Surrogate-model predictions

Compound; Case; Method; Remark; Result
4H-SiC; Cl on the C sublattice next to the Cl-on-C substitution; ML-estimated HSE06; -; binding energy (positive if they attract) (between neutral defects) 1.17 eV
monoclinic HfO2; Cu_i-Mn_i complex; surrogate HSE06; shallow levels aren't counted; transition level below conduction band (+3/+2) 3.25 eV